Task: estimate the ML-r2SCAN, quasi-harmonic to first order result for rhombohedral LaTi<sub>4</sub>Se<sub>8</sub> in R-3m.
Answer: mean linear thermal expansion at 300 K by r2SCAN 13 10⁻⁶/K

Q: What does ML-r2SCAN, quasi-harmonic to first order give for tetragonal CsLa<sub>7</sub>As<sub>7</sub>PtO<sub>30</sub> in I4<sub>1</sub>/a?
A: The mean linear thermal expansion at 300 K by r2SCAN is 7 10⁻⁶/K.